Surrogate-model predictions

According to ML-r2SCAN+rVV10, Zr3O (10-11) on top of ZrB2 (11-20) has an ideal work of separation of 3.9 J m⁻².

At the ML-r2SCAN+rVV10 level, AlN (11-20) on top of Cs2O (0001) shows an ideal work of separation of 0.45 J m⁻².